Estimates, from a fitted model

Moreover, Ag3SbSe4 [I-42m] has an ML-estimated lattice constant a of 0.82 nm.
The ML-estimated lattice parameter of EuGeAg (P2_13) has a value of 0.703 nm.
OK so I4_1/a KCl(CN)4 has an ML-estimated lattice parameter a of 8.4 Å.
This thesis concerns NdCuPb (P63mc), which has an ML-estimated a lattice parameter of 5.41 Å.
OK so CaAgGe (space group P63/mmc) has an ML-estimated lattice parameter a of 7.33 ångströms.